# Estimates from a network trained on simulations for possibly hypothetical materials (not calculations)

Ca6Y6Al9Zn9Au14 in P2/m was studied in ML-r²SCAN, where its reflectance (550 nm) equals 56 %.

TaRh5Cu4 in P4/mmm was studied in ML-r²SCAN, where its reflectance (550 nm) equals 57 %.

Within ML-r²SCAN, BaZn2IrGa in P4/mmm is found to have a reflectance (550 nm) of 40 %.

Within ML-r²SCAN, Zn2InSn in Cmcm is found to have a reflectance (550 nm) of 85 %.

Within ML-r²SCAN, ScPbIn3 in P2/m is found to have a reflectance (550 nm) of 70 %.

Within ML-r²SCAN, LaZn5Sn7 in Imm2 is found to have a reflectance (550 nm) of 76 %.

Mg2Zn3SiAu2 in Pmc21 was studied in ML-r²SCAN, where its reflectance (550 nm) equals 62 %.

Sc4BiAsTe2 in P2/m was studied in ML-r2SCAN+rVV10, where its reflectance (550 nm) equals 34 %.

Sc2Zn5In in Cmcm was studied in ML-r²SCAN, where its reflectance (550 nm) equals 51 %.

Ca2Ni3Ir3Pt6Au3 in F222 was studied in ML-r²SCAN, where its reflectance (550 nm) equals 62 %.

As3MoFe2 in P4/mmm was studied in ML-r²SCAN, where its reflectance (550 nm) equals 53 %.

Within ML-r²SCAN, Zn2Cr5 in Fm-3m is found to have a reflectance (550 nm) of 51 %.

Nb4MoSb4 in I4/m was studied in ML-r²SCAN, where its reflectance (550 nm) equals 50 %.

Within ML-r²SCAN, HfMoV4 in F-43m is found to have a reflectance (550 nm) of 65 %.

Ti2IrSe6 in C2/m was studied in ML-r2SCAN+rVV10, where its reflectance (550 nm) equals 36 %.

LaPd7 in Fm-3m was studied in ML-r²SCAN, where its reflectance (550 nm) equals 49 %.

Within ML-r²SCAN, Y4PtAu3 in R-3m is found to have a reflectance (550 nm) of 39 %.

Sc4FeGe3Au7 in R-3m was studied in ML-r²SCAN, where its reflectance (550 nm) equals 54 %.

Within ML-r²SCAN, MgIn2Ni2Pt10 in F-43m is found to have a reflectance (550 nm) of 64 %.

Within ML-r²SCAN, KLaCuSn in Cm is found to have a reflectance (550 nm) of 44 %.

Pd4CuBe in P4/mmm was studied in ML-r²SCAN, where its reflectance (550 nm) equals 60 %.

Within ML-r²SCAN, Li21NbGe3S in Amm2 is found to have a reflectance (550 nm) of 49 %.

Ba6Sr21Ru10Pt2 in P4/mmm was studied in ML-r²SCAN, where its reflectance (550 nm) equals 47 %.

Within ML-r²SCAN, Ca2Nb6Ga9W9 in Pc is found to have a reflectance (550 nm) of 54 %.

HfZr2PdCu2Al3 in Amm2 was studied in ML-r²SCAN, where its reflectance (550 nm) equals 52 %.

Within ML-r²SCAN, TaRh5Se2 in I4/mmm is found to have a reflectance (550 nm) of 56 %.

Within ML-r²SCAN, Ag3Au12Sn in P4/mmm is found to have a reflectance (550 nm) of 68 %.

Within ML-r²SCAN, BaMoGa3 in Cmcm is found to have a reflectance (550 nm) of 48 %.

Within ML-r²SCAN, LaRuIn3 in Pm-3m is found to have a reflectance (550 nm) of 52 %.

Within ML-r²SCAN, Y2PdAu3 in P4mm is found to have a reflectance (550 nm) of 43 %.

Within ML-r²SCAN, V2WP3 in P4/mmm is found to have a reflectance (550 nm) of 54 %.

La4Y2Ga18Ru3 in Fm-3m was studied in ML-r²SCAN, where its reflectance (550 nm) equals 56 %.